Surrogate-model predictions

According to estimated HSE06, the first-neighbour pair formed by K occupying one Mg site and C on the O sublattice in MgO [Fm-3m] has an association energy for C_O(+2) + K_Mg(-1) → C_O–K_Mg(+1) of 2.45 eV. According to ML-HSE06, Cu on Mo's site next to interstitial Li in bulk 2H-MoS2 has a fixed-charge binding energy (q = 0) of 0.69 eV. According to estimated HSE06, a nearest-neighbor pair of a H interstitial and Ni at a Zr site in zircon, ZrSiO4 has a stabilization energy of the pair in Ni_Zr(-2) + H_i(+1) → Ni_Zr–H_i(-1) of 1.7 eV. According to ML-estimated HSE06, a silicon atom occupying a tellurium site paired with a hydrogen atom at an interstitial site in ZnTe [F-43m] has a E_B (neutral) of 2.59 eV.